formula, space group, case, theory, result
Ru4Ir6Bi11Te9, "P1, #1", (0 0 1) surface, ML-RPBE, RPBE adsorption energy of OH 0.49 eV
Sc2BiIrSe4, "P21/c, #14", -, ML-r2SCAN meta-GGA, me* 0.59 m_e